Q: What does ML-r²SCAN with HSE06 band edges give for Hf2Pd on a GaN(10-10) substrate (remark: this method failed a lab check)?
A: The Schottky barrier to the conduction band is 0.6 eV.